According to ML-DFT-r2SCAN, the (001) surface of Ag2IrGa [I4/mmm] has an E_surf of 1.1 J m-2.